## Na<sub>9</sub>La<sub>2</sub>Sb<sub>5</sub> (No. 186), (11-20) face
ML-r²SCAN results
E<sub>vac</sub> − E<sub>VBM</sub>: 3.01 eV

## Zn0.625Cd0.375S0.125Se0.875/Ge on Ge(110)
ML-HSE06 + SOC results
remark: this method failed a lab check
valence band lineup (Zn<sub>0.625</sub>Cd<sub>0.375</sub>S<sub>0.125</sub>Se<sub>0.875</sub> measured from Ge): -1.43 eV

## Cs<sub>2</sub>HfNp<sub>2</sub>GeO<sub>10</sub> (No. 62)
ML-HSE06 results
predicted energy gap: 2.99 eV

## a-Se<sub>0.7</sub>Ga<sub>0.17</sub>Si<sub>0.13</sub>
ML-r2SCAN+D3 results
remark: a learned potential made the glass
predicted gap without tail states: 1.69 eV

## Hf<sub>3</sub>CSb (No. 63), (100) face
ML-r²SCAN results
electron work function: 3.73 eV

## KCdHgMo<sub>3</sub>S<sub>5</sub> (No. 115)
ML-r2SCAN and r2SCAN+rVV10 results
static dielectric constant κ: 13.1

## Ca<sub>3</sub>MgAu<sub>2</sub> (No. 71)
ML-r²SCAN results
bulk modulus B<sub>0</sub>: 41.7 GPa

## Pr<sub>2</sub>O<sub>2</sub>S(0001)/MgH<sub>2</sub>(110)
ML-r2SCAN+rVV10 with HSE06 band edges results
remark: 4f levels left out
valence band lineup (Pr<sub>2</sub>O<sub>2</sub>S measured from MgH<sub>2</sub>): 0.43 eV

## SmSF(001) contacted by Pd<sub>13</sub>Te<sub>3</sub>(110)
ML-r2SCAN+rVV10 with HSE06 band edges results
remark: this method failed a lab check; 4f levels left out
n-type barrier height: 0.03 eV

## Si<sub>3</sub>Ge<sub>3</sub>Bi<sub>8</sub>O<sub>24</sub> (No. 9)
ML-HSE06 results
predicted energy gap: 4.47 eV

## Li<sub>3</sub>CoFeS<sub>4</sub> (No. 1), Fe–Co exchange defect, charge: 0
ML-r²SCAN results
formation energy of a close antisite pair: 0.09 eV

## Pb2SBrF (Cmme), at 300 K
ML-r²SCAN results
phonon thermal conductivity of the isotopically pure crystal: 0.91 W/m-K